Estimates from a network trained on simulations for materials that may not exist (not simulated directly).

At the ML-r²SCAN and r²SCAN+rVV10 level, Cs6InTe3SCl (space group P1, #1) shows a static relative permittivity of 7. According to ML-r²SCAN and r²SCAN+rVV10, CaGa2S5 (space group Pmmm, #47) has a static relative permittivity of 10. At the ML-r²SCAN level, Ba2CaO3 (space group C2/c, #15) shows a static relative permittivity of 23. According to ML-r²SCAN and r²SCAN+rVV10, Hg2SnSe4 (space group I-42m, #121) has a static relative permittivity of 16. At the ML-r²SCAN and r²SCAN+rVV10 level, Rb3Mg4Ni4P3S17 (space group Pnnm, #58) shows a static relative permittivity of 7. According to ML-r²SCAN and r²SCAN+rVV10, CaYAgS2Se (space group Cmcm, #63) has a static relative permittivity of 18. At the ML-r²SCAN and HSE06 level, LaGd6Cu2S4O25 (space group C2, #5) shows a static relative permittivity of 14. According to ML-r²SCAN+U and HSE06, Cr5GeBO11 (space group P21/c, #14) has a static relative permittivity of 10. At the ML-r²SCAN level, Ag2ZnTiS4 (space group I-42m, #121) shows a static relative permittivity of 11. At the ML-r²SCAN and HSE06 level, SrCu2(GaO3)2 (space group I-42m) shows a static relative permittivity of 10. At the ML-r²SCAN level, C24H16O4 (space group C2, #5) shows a static relative permittivity of 4.0. According to ML-r²SCANh, Ag5BiSe4 (space group Immm, #71) has a static relative permittivity of 46.